Machine-learning estimates, not calculations

ML-r2SCAN+rVV10 gives hafnium monosilicide (001) on top of Pm(0001) an ideal work of separation of 2.51 J/m2.

ML-r2SCAN+rVV10 predicts that zinc germanium phosphide (110) on top of cesium bromide (110) has an ideal work of separation of 0.27 J/m2.

ML-r2SCAN+rVV10 predicts that HfSiS(001) on top of iron disulfide (100) (remark: this method failed a lab check: work of separation) has an ideal work of separation of 0.38 J/m2.

ML-r2SCAN+rVV10 gives bismuth silicon oxide (110) on top of Ca3SnO(110) an ideal work of separation of 2.28 J/m2.

ML-r2SCAN+rVV10 predicts that calcium fluoride (110) on top of Sr3Ti2O7(001) has an ideal work of separation of 0.63 J/m2.

ML-r2SCAN+rVV10 predicts that titanium ditelluride (0001) on top of Ta5B6(010) has an ideal work of separation of 1.05 J/m2.

ML-r2SCAN+rVV10 gives P63/mmc Mo2GaC(0001) on P-3m1 SnSe2(0001) (remark: this method failed a lab check: work of separation) an ideal work of separation of 3.48 J/m2.

ML-r2SCAN+rVV10 gives the iron(110)/lanthanum oxyorthosilicate (−101) interface (remark: this method failed a lab check: a work of adhesion's change between two substrates) an ideal work of separation of 1.34 J/m2.

ML-r2SCAN+rVV10 predicts that CaMg2As2(10-11) on top of BaMg2P2(10-11) has an ideal work of separation of 1.09 J/m2.

ML-r2SCAN+rVV10 gives dinickel silicide (001) on top of vanadium diboride (10-12) an ideal work of separation of 4.41 J/m2.

ML-r2SCAN+rVV10 gives protactinium(110) on top of zirconium disulfide (0001) (remark: this method failed a lab check: work of separation) an ideal work of separation of 2.19 J/m2.

ML-r2SCAN+rVV10 predicts that tantalum(100) on top of rubidium sulfide (110) (remark: this method failed a lab check: work of separation) has an ideal work of separation of 0.87 J/m2.